Learned estimates of DFT results for real and hypothetical materials

When Sc3Pd2Au [P4/mmm] is calculated with ML-r2SCAN, the formation energy per atom is -0.89 eV atom⁻¹.
We ran ML-r2SCAN on HfSc7Ag6Pt2 [P1] and found that its formation energy per atom is -0.48 eV atom⁻¹.
When CsNaPdBi2 [Cmcm] is calculated with ML-HSE06, the estimated band-gap energy is 0.65 eV.
We ran ML-r2SCAN on Sr3CuAg3Ge2 [Cm] and found that its shear modulus is 22.9 GPa.